Machine-learning estimates, not calculations

compound & method & remark & work of separation [J/m²] \\
\hline
Pnnm Ti$_{2}$Se (100) on a Pm$\bar{3}$n V$_{3}$Ge (110) substrate & surrogate r2SCAN+rVV10 & - & 4.07 \\
Pm$\bar{3}$m LiTl (110) on a Pnma SrZrO$_{3}$ (010) substrate & surrogate r2SCAN+rVV10 & this method failed a lab check: work of separation & 1.04 \\
R-3 BaSnF6(11-20) on P63/mmc MoTe2(0001) & surrogate r2SCAN+rVV10 & - & 0.28 \\
Ba (110) bonded to CuAl2-type Ni$_{2}$B (101) & surrogate r2SCAN+rVV10 & this method has passed no lab check, and failed one on pairs that react & 2.48 \\
Pt3Sn(111) on La2O3(0001) (A-type sesquioxide structure) & surrogate r2SCAN+rVV10 & this method failed a lab check: a work of adhesion's change between two substrates & 1.15 \\
Cmcm LaRh (001) on a Pnma TcP$_{3}$ (100) substrate & surrogate r2SCAN+rVV10 & this method failed a lab check: work of separation & 2.56 \\
P6$_{3}$/mmc Tm (0001) on a R$\bar{3}$m RbNdSe$_{2}$ (10$\bar{1}$4) substrate & surrogate r2SCAN+rVV10 & this method failed a lab check: work of separation & 1.29 \\
Fm$\bar{3}$m KF (100) on a Fd$\bar{3}$m ZnCr$_{2}$O$_{4}$ (100) substrate & surrogate r2SCAN+rVV10 & - & 0.77 \\
Ag (001) bonded to orthorhombic perovskite-type NaTaO$_{3}$ (120) & surrogate r2SCAN+rVV10 & this method failed a lab check: a work of adhesion's change between two substrates & 0.54 \\
P6$_{3}$/mmc Be (0001) on a P$\bar{3}$m1 Pr$_{2}$O$_{3}$ (01$\bar{1}$1) substrate & surrogate r2SCAN+rVV10 & this method failed a lab check: work of separation & 1.46 \\
Fm$\bar{3}$m Co (111) on a Pm$\bar{3}$m ScRh$_{3}$ (111) substrate & surrogate r2SCAN+rVV10 & - & 3.97 \\
Fm-3m ScSb(100) on P6/mmm YGa2(0001) & surrogate r2SCAN+rVV10 & - & 1.81 \\